Estimated by a model fitted to DFT

[estimated HSE] HfO2 [Pca2_1], complex of a substitutional beryllium impurity at the hafnium site and a hafnium monovacancy: E_b for (Be_Hf–V_Hf)′′′′ from Be_Hf′′ + V_Hf′′ (energy cost of separating the pair) = 0.39 eV